Surrogate-model predictions

compound & space group & system & method & remark & result \\
\hline
polar orthorhombic HfO₂ & No. 29 & complex of Si at the O position and N at an interstitial site & estimated HSE & shallow levels aren't counted & transition level above valence band (+3/+1) 3.04 eV \\
anatase TiO₂ & - & complex of La at the Ti position and Y at the Ti position & ML-estimated HSE & - & binding energy (positive if they attract) (Fermi level at the conduction band's bottom) -0.12 eV \\
α-quartz GeO₂ & No. 152 & complex of Si at the Ge position and Ti at the Ge position & ML-HSE & - & binding energy (positive if they attract) (between neutral defects) 0.01 eV \\
GaAs & - & complex of antisite As on the Ga sublattice and Sc at the Ga position & ML-predicted HSE & shallow levels aren't counted & transition level above valence band (+2/+1) 0.47 eV \\
monoclinic ZrO2 & P21/c & Ba on Zr's site next to Mg on Zr's site & ML-HSE & - & binding energy (positive if they attract) (Ba_Zr(0) + Mg_Zr(0) → Ba_Zr–Mg_Zr(0)) 1.62 eV \\
4H-SiC & - & complex of Au at the C position and Ti at the Si position & estimated HSE & - & binding energy (positive if they attract) (Au_C(+2) + Ti_Si(0) → Au_C–Ti_Si(+2)) 0.9 eV \\
β-Ga₂O₃ & No. 12 & complex of Ni at the Ga position and S at the O position & estimated HSE & - & binding energy (positive if they attract) (between neutral defects) 0.69 eV \\
zinc-blende CdTe & F-43m & Br on Te's site next to Si on Cd's site & ML-estimated HSE & shallow levels aren't counted & transition level above valence band (+3/+1) 0.71 eV \\